Crystal; Space group; Method; Hole mass [m_e]
BaAgTeCl; P4/nmm, tetragonal; ML-r²SCAN+rVV10; 0.8